At the ML-DFT-r2SCAN level, a neutral Hf vacancy in HfZrO4 [Pca21] (Hf-rich) shows a formation energy of 16.2 eV.

At the ML-DFT-HSE06 level, Sc substituting for Hf (Sc_Hf) in HfO2 [Pca2_1] (remark: further charges may be stable) shows an E(+1/0) - E_VBM of 0.6 eV.

At the ML model of an optimally tuned hybrid with spin-orbit coupling level, ZnLi3BaSb3O9 [P1] shows an estimated bandgap of 4.6 eV.

At the ML-r2SCAN+rVV10 level, C22H24O8 [P-1] shows an effective mass of a hole (m*_h) of 8 m_0.

According to ML-r2SCAN with HSE06's shift, amorphous Hf–Y–Al–O–N (27.5 at.% Hf, 8.5 at.% Y, 4.4 at.% Al, 29.8 at.% O and 29.8 at.% N) (remark: a learned potential made the glass; this method failed a lab check) has an estimated Tauc optical gap of 3.3 eV.

At the ML-DFT-r2SCAN level, SrBa2 [R-3m] shows a bulk modulus B of 9 GPa.

At the ML-DFT-r2SCAN level, SrCuGaP2 [P21/c] shows a high-frequency dielectric constant ε_∞ (r2SCAN) of 11.

According to ML-RPBE, the (101) facet of NiGe2 [Pnnm] has a CO adsorption energy (RPBE) of -0.8 eV.

At the ML-r2SCAN+U level, the (11-2) facet of ScPdF5 [C2/c] (from the bulk band edges) shows an IP of 7.3 eV.

According to ML-DFT-HSE06, CuNd3GeS7 [P6_3] has an ion-clamped dielectric constant of 6.6.

At the ML-r2SCAN+rVV10 with HSE06 band edges level, the rhombohedral Ga2O3(01-12)/cubic ZnS(110) heterojunction, fit 3 shows a valence band offset E_v(Ga2O3) − E_v(ZnS) of -2.0 eV.

According to ML-r2SCAN with HSE06 band edges, the LaZn4–GaN(10-10) interface (remark: this method failed a lab check) has an n-type SBH of 1.0 eV.